Estimates, from a fitted model

ML-estimated heat conductivity [W m⁻¹ K⁻¹]:
HoFe₄Sb₁₂ (holmium iron antimonide) 1.45
La₂SeO₆ 3.23
Cu₀.₇₁InMn₀.₂₉Te₂ (copper indium manganese telluride) [I-42d, no. 122] 2.01
Sr(AuO)₂ 1.54
Er₂Yb₂Bi₂Sn₆O₂₁ 2.66
BiCuSe₂ (bismuth copper selenide) 0.76
BeNi₂N₂ (beryllium nickel nitride) 18.2
CCl₃.₉₆I₀.₀₄ 1.43
SeF₆ [Pnma, no. 62] 1.41
Yb0.09Gd2.91FeO6 3.30
RbTlTe (rubidium thallium telluride) 0.57
VN2 33.6
MnSnIr2 28.4
LaCeHfO₅ (lanthanum cerium hafnium oxide) 2.26
CuHgGaTe3 1.16
GdMn₂O₂ (gadolinium manganese oxide) 4.05